Crystal	Symmetry	System	Theory	Remark	Defect formation energy at mid-gap [eV]
Zn4Sb2Te3	P2221	Te vacancy, in the growth that favours it most	ML-r2SCAN+rVV10 with HSE06 band edges	further charges may be stable	2.13